These calculated values have been blurred a little, so none is exact.

The segregation energy (from the interior of Si0.5Ge0.5) that approximate DFT-r2SCAN assigns to Ga in place of Ge or Si at the interface of Si0.5Ge0.5 on Si(001) (0.84×10¹⁴ per cm²) (remark: the alloy is an ordered stand-in) is about 0.05 eV.
For diffusion of interstitial Cr in trigonal La2O3 (lanthanum oxide) (P-3m1, hexagonal, triply positive, unpaired electrons: 3) (remark: The lowest form's or the saddle's largest moves, in the smaller cell and then in HSE06, add up to over 0.8 Å, so HSE06's value is less sure), the migration barrier (within the (0 0 1) plane) expected from approximate DFT-HSE06 is about 1.63 eV.
In the approximate DFT-r2SCAN description of S migration by the interstitial mechanism in GeO2 (P3121, α-quartz, charge +2), the migration barrier (in all three dimensions) is 0.8 eV.
In approximate r2SCAN+rVV10 with HSE06 band edges, the valence offset (film less substrate) associated with P-3m1 CaCd2Sb2(0001) on Fm-3m ZrO2(111) is about 4.04 eV.
Property: electron barrier from the lower sheet into the upper; system: a MoSi2N4/MoSSe heterobilayer; approximate r2SCAN+rVV10 with HSE06 band edges value: about -0.53 eV.
Modelling the La(Hf)–Ca(Hf) center in monoclinic HfO2 (P21/c) (remark: the host may rearrange around Ca_Hf–La_Hf(0); the host may rearrange around Ca_Hf(0)) with approximate DFT-HSE06, one finds that the binding energy (positive if they attract) (between neutral defects) is about 0.66 eV.
Note on the monoclinic NdS2 (100)/cubic BAs (110) heterointerface (remark: 4f levels left out): conduction offset (film less substrate) with approximate r2SCAN+rVV10 with HSE06 band edges is -1.04 eV.
System: diffusion of the C(Si)-V(Si) complex in Si (net charge 0, unpaired electrons: 2) (remark: If the spin changes on the way, to 0 unpaired electrons, the barrier in r2SCAN could be as low as 2.46 eV; If the spin changes on the way, to 0 unpaired electrons, the barrier in HSE06 could be as low as 2.37 eV); functional: approximate DFT-HSE06; migration barrier (in all three dimensions): 2.14 eV.
The table lists the approximate r2SCAN+rVV10 unrelaxed work of separation for monolayer PdSe2 on Co(10-10) (remark: the sheet didn't stay whole) as about 4.0 J/m².
